Machine-learning estimates, not calculations

formula & space group & case & method & remark & result \\
\hline
monoclinic hafnium(IV) oxide & P2$_1$/c, monoclinic & $\mathrm{P_{Hf}}$–$\mathrm{Al_{Hf}}$ & ML-predicted HSE06 & - & binding energy (positive if they attract) (Al_Hf(+1) + P_Hf(+1) → Al_Hf–P_Hf(+2)) 0.68 eV \\
alpha-gallium mononitride & - & $\mathrm{F_{i}}$–$\mathrm{S_{N}}$ & ML-HSE06 & shallow levels aren't counted & transition level above valence band (+2/0) 0.26 eV \\
4H-carborundum & - & $\mathrm{Zn_{C}}$–$\mathrm{Sc_{Si}}$ & ML-estimated HSE06 & shallow levels aren't counted & transition level above valence band (+1/0) 0.78 eV \\